Estimates for ideal, clean interfaces

surrogate r2SCAN+rVV10 predicts that Co(0001) deposited on WSi2(101) (remark: this method has passed no lab check, and failed one on pairs that react) has a separation work of 4.2 J m⁻².
surrogate r2SCAN+rVV10 predicts that Al(001) on NiGe(210) (MnP structure) (remark: this method has passed no lab check, and failed one on pairs that react) has a separation work of 2.3 J m⁻².
surrogate r2SCAN+rVV10 predicts that P63/mmc Mo2GaC(0001) on Fd-3m LuRh2(110) has an ideal work of separation (W_sep) of 4.7 J m⁻².
surrogate r2SCAN+rVV10 gives hexagonal AuSn(0001)/trigonal PtS2(0001) (remark: this method failed a lab check: work of separation) an ideal work of separation (W_sep) of 0.6 J m⁻².
surrogate r2SCAN+rVV10 gives face-centered cubic Ag(110)/tetragonal VNi3(101) an ideal work of separation (W_sep) of 3.5 J m⁻².
surrogate r2SCAN+rVV10 predicts that orthorhombic YGe3(010)/WC-type ZrTe(10-11) has an ideal work of separation (W_sep) of 2.4 J m⁻².
surrogate r2SCAN+rVV10 predicts that Pm-3m FeCo(110) on Fddd Ag2SeO4(011) (remark: this method failed a lab check: work of separation) has an ideal work of separation (W_sep) of 2.5 J m⁻².
surrogate r2SCAN+rVV10 gives Fm-3m Ni(110) on Cmcm FeAl6(001) an ideal work of separation (W_sep) of 4.5 J m⁻².
surrogate r2SCAN+rVV10 predicts that orthorhombic HfSi2(021)/cubic LiI(110) (remark: this method failed a lab check: work of separation) has an ideal work of separation (W_sep) of 0.3 J m⁻².
surrogate r2SCAN+rVV10 gives β-WP2(010)/cubic PbSe(100) (remark: this method failed a lab check: work of separation) an ideal work of separation (W_sep) of 0.5 J m⁻².
surrogate r2SCAN+rVV10 predicts that orthorhombic NiSi(001)/hexagonal Mo2GaC(0001) has an ideal work of separation (W_sep) of 4.5 J m⁻².
surrogate r2SCAN+rVV10 predicts that Mo(110) deposited on Sn-terminated CaSnO3(010) (remark: this method failed a lab check: a work of adhesion's change between two substrates) has a separation work of 3.1 J m⁻².
surrogate r2SCAN+rVV10 predicts that trigonal SiO2(10-11)/monoclinic MgWO4(11-1) has an ideal work of separation (W_sep) of 1.8 J m⁻².
surrogate r2SCAN+rVV10 gives tetragonal Ta3B2(100)/tetragonal AgLaOS(001) (remark: this method failed a lab check: work of separation) an ideal work of separation (W_sep) of 3.2 J m⁻².
surrogate r2SCAN+rVV10 predicts that P63/mmc Tc(0001) on Fm-3m Li2Se(111) (remark: this method failed a lab check: work of separation) has an ideal work of separation (W_sep) of 1 J m⁻².
surrogate r2SCAN+rVV10 gives P4/nmm ThOTe(001) on Ibam SiSe2(110) an ideal work of separation (W_sep) of 0.2 J m⁻².